These calculated values have been blurred a little, so none is exact

approximate r2SCAN predicts that the +3 state of Cl_O bound to a nearest-neighbour O vacancy in SnO2 (rutile) has a migration barrier (in all three dimensions) of 1.63 eV.